Surrogate-model predictions

crystal & theory & remark & work of separation [J/m²] \\
\hline
film of Ir₂P(100) on AgAlS₂(101) & ML-predicted r2SCAN+rVV10 & this method failed a lab check: work of separation & 2.28 \\
film of ZrSi₂(021) on Ta(100) & ML-predicted r2SCAN+rVV10 & - & 4.08 \\
film of Au(111) on PdCu₃(100) & ML-predicted r2SCAN+rVV10 & - & 3.2 \\
film of Ti₂GaC(10-10) on cubic GaN(110) & ML-predicted r2SCAN+rVV10 & this method failed a lab check: work of separation & 2.56 \\
film of NiSi₂(110) on YAlO₃(001) & ML-predicted r2SCAN+rVV10 & this method failed a lab check: work of separation & 1.34 \\
P21/c MoO2(010) on Fm-3m VN(100) & ML-predicted r2SCAN+rVV10 & - & 1.34 \\
Pm-3m MgAg(110) on Fm-3m Na2Te(110) & ML-predicted r2SCAN+rVV10 & this method failed a lab check: work of separation & 0.57 \\
film of Ag₂BaSnSe₄(010) on Be₂C(111) & ML-predicted r2SCAN+rVV10 & - & 0.38 \\
film of Zr₉S₂(101) on YGe(010) & ML-predicted r2SCAN+rVV10 & - & 2.79 \\
film of CuAl₂(211) on HfRu(110) & ML-predicted r2SCAN+rVV10 & - & 3.68 \\
film of NiMnSb(100) on LaCuOSe(102) & ML-predicted r2SCAN+rVV10 & this method failed a lab check: work of separation & 1.68 \\
film of FeAl₃Si₂(110) on As₂O₅(101) & ML-predicted r2SCAN+rVV10 & this method failed a lab check: work of separation & 3.27 \\